* NiSi2 on AlGaSb2(110): ML-r2SCAN with HSE06 band edges (remark: this method failed a lab check) electron barrier 0.4 eV
* Sn₂MgSi₂O₇ (001) (P2₁/c, No. 14), from the bulk band edges: ML-HSE ionization potential 6.0 eV